Surrogate-model predictions

With ML-predicted r2SCAN+rVV10, we obtain for a film of α2-Ti3Al(10-10) on fcc Pt(100) a work of separation of 6.3 J/m².
Calculations on a film of cubic Yb(110) on cubic NbRuSb(110) with ML-predicted r2SCAN+rVV10 (remark: this method failed a lab check: work of separation) yield a work of separation of 2.5 J/m².